A fitted model's guesses for materials that may not exist (not simulated directly)

With ML-HSE06, we obtain for SiAg2Te2S (space group P-62c, hexagonal) an estimated E_g (with SOC) of 0.99 eV.

Calculations on amorphous niobium zirconium oxide (Zr/(Nb+Zr) = 0.32) with ML-r²SCAN with HSE06's shift (remark: a learned potential made the glass; this method failed a lab check) yield a refractive index at 633 nm of 2.177.

With ML-r²SCAN, we obtain for Y2W2As2C (space group C2/m, monoclinic) a root-mean-square Fermi velocity of 4.79 ×10⁵ m/s.

With ML-r²SCAN+rVV10, we obtain for the interface between Ti(0001) and SnO2(101) an interface spacing of 0.99 Å.

Calculations on a film of TiSb on Si(001), with As segregation with ML-r²SCAN with HSE06 band edges (remark: this method failed a lab check) yield a Schottky barrier height for holes of 0.86 eV.

Calculations on B2Sb3S3N2 (space group P-3, trigonal) with ML-r²SCAN yield a crystal binding energy relative to isolated atoms of 4.49 eV atom⁻¹.

With ML-r²SCAN, we obtain for NdZn2P2 (space group P-3m1, trigonal) a N(E_F) of 0.309 per eV per atom.

With ML-r²SCAN, we obtain for CdH2MoO2F4 (space group Pmn2_1, orthorhombic) an energy of the next conduction band above the lowest one of 0.01 eV.